ML-r2SCAN+rVV10 predicts that the Cu6WSiSe8(111) surface in No. 216 has a valence band maximum below the vacuum level of 5.1 eV.

ML-r2SCAN+U predicts that the Nd16ScCo14BiO48(061) surface in No. 36 (remark: 4f levels left out) has a valence band maximum below the vacuum level of 5.3 eV.